Predictions of a model fitted to DFT for possibly hypothetical materials (not simulated directly):

When Au2Cu4Ca3 in C2/m is calculated with ML-DFT-r2SCAN, the interband ε2 (0.5 eV) is 53.
When La4Sc12Cu4Ru9Rh3 in P-6m2 is calculated with ML-DFT-r2SCAN, the interband ε2 (0.5 eV) is 75.